Machine-learning estimates for real and hypothetical materials (not simulated directly).

We ran ML-r2SCAN meta-GGA on ThBa₂GeO₆ (P1) (at 300 K) and found that its lattice thermal conductivity κ_l in the absence of isotopic disorder is 1.47 W/mK. We ran ML-r2SCAN meta-GGA on ScAl3N4 (Cm) (at 300 K) and found that its lattice thermal conductivity κ_l in the absence of isotopic disorder is 88 W/mK. We ran ML-r2SCAN meta-GGA on neodymium samarium tantalum oxide (NdSmTa₂O₈) (P3̄m1) (temperature: 300) and found that its direction-averaged phonon thermal conductivity of the isotopically pure crystal at 300 K from the Boltzmann transport equation with r2SCAN is 2.85 W/mK. When cesium niobium oxide (CsNb₃O₈) (P2₁/m) (at 300 K) is calculated with ML-r2SCAN meta-GGA, the lattice thermal conductivity κ_l in the absence of isotopic disorder is 1.71 W/mK. When HgAg₄Ge₂S₇ (Cc) (temperature: 300) is calculated with ML-r²SCAN+rVV10, the direction-averaged phonon thermal conductivity of the isotopically pure crystal at 300 K from the Boltzmann transport equation with r2SCAN is 0.267 W/mK. We ran ML-r²SCAN+rVV10 on lanthanum yttrium scandium sulfide (LaY₂ScS₆) (R3) and found that its direction-averaged phonon thermal conductivity of the isotopically pure crystal at 300 K from the Boltzmann transport equation with r2SCAN is 2.77 W/mK. When Cs3AsP3 (P21/m) is calculated with ML-r²SCAN+rVV10, the direction-averaged phonon thermal conductivity of the isotopically pure crystal at 300 K from the Boltzmann transport equation with r2SCAN is 0.41 W/mK. We ran ML-r²SCAN+U+rVV10 on titanium palladium oxide (Ti₂PdO₆) (P3̄1m) (at 300 K) and found that its lattice thermal conductivity κ_l in the absence of isotopic disorder is 10.7 W/mK. When BaSn(OH)6 (P21/c) (at 300 K) is calculated with ML-r2SCAN meta-GGA, the lattice thermal conductivity κ_l in the absence of isotopic disorder is 2.19 W/mK. When BaFe2S4 (Cm) (at 300 K) is calculated with ML-r2SCAN meta-GGA, the lattice thermal conductivity κ_l in the absence of isotopic disorder is 1.14 W/mK. We ran ML-r2SCAN meta-GGA on scandium molybdenum oxide (Sc₆MoO₁₂) (R3) and found that its direction-averaged phonon thermal conductivity of the isotopically pure crystal at 300 K from the Boltzmann transport equation with r2SCAN is 4.3 W/mK. We ran ML-r2SCAN meta-GGA on barium actinium tantalum nitride (Ba₂AcTaN₄) (Pmn2₁) (at 300 K) and found that its lattice thermal conductivity κ_l in the absence of isotopic disorder is 3.7 W/mK. We ran ML-r²SCAN+rVV10 on strontium barium telluride (SrBa₃Te₄) (Cmmm) (at 300 K) and found that its lattice thermal conductivity κ_l in the absence of isotopic disorder is 5.9 W/mK. We ran ML-r2SCAN meta-GGA on mercury manganese chloride (HgMn₂Cl₆) (Pbcn) (temperature: 300) and found that its direction-averaged phonon thermal conductivity of the isotopically pure crystal at 300 K from the Boltzmann transport equation with r2SCAN is 0.88 W/mK. When HfTeSe₄ (C2/m) (at 300 K) is calculated with ML-r²SCAN+rVV10, the lattice thermal conductivity κ_l in the absence of isotopic disorder is 3.9 W/mK. We ran ML-r2SCAN meta-GGA on cesium lanthanum beryllium fluoride (CsLaBeF₆) (P2₁/m) (at 300 K) and found that its lattice thermal conductivity κ_l in the absence of isotopic disorder is 1.08 W/mK. When barium tin oxide (Ba₅Sn₂O₉) (P321) (at 300 K) is calculated with ML-r2SCAN meta-GGA, the lattice thermal conductivity κ_l in the absence of isotopic disorder is 1.54 W/mK. We ran ML-r2SCAN meta-GGA on Ag₂SiO₃ (P1̄) and found that its direction-averaged phonon thermal conductivity of the isotopically pure crystal at 300 K from the Boltzmann transport equation with r2SCAN is 1.32 W/mK. We ran ML-r2SCAN meta-GGA on rubidium potassium tin antimonide (RbKSn₂Sb₂) (P3m1) (at 300 K) and found that its lattice thermal conductivity κ_l in the absence of isotopic disorder is 1.82 W/mK. We ran ML-r2SCAN meta-GGA on silver copper aluminum sulfide (AgCuAl₂S₄) (I4̄) (temperature: 300) and found that its direction-averaged phonon thermal conductivity of the isotopically pure crystal at 300 K from the Boltzmann transport equation with r2SCAN is 2.26 W/mK. When strontium dysprosium oxide (SrDy₂O₄) (Fd3̄m) is calculated with ML-r2SCAN meta-GGA, the direction-averaged phonon thermal conductivity of the isotopically pure crystal at 300 K from the Boltzmann transport equation with r2SCAN is 12.3 W/mK. We ran ML-r²SCAN+rVV10 on strontium gallium selenide (SrGa₂Se₄) (Cccm) (at 300 K) and found that its lattice thermal conductivity κ_l in the absence of isotopic disorder is 2.80 W/mK. We ran ML-r2SCAN meta-GGA on Ga3AlP4 (Pmn21) (temperature: 300) and found that its direction-averaged phonon thermal conductivity of the isotopically pure crystal at 300 K from the Boltzmann transport equation with r2SCAN is 61 W/mK. When KPuO2(CO3) (P63/mmc) (at 300 K) is calculated with ML-r²SCAN+U, the lattice thermal conductivity κ_l in the absence of isotopic disorder is 1.99 W/mK.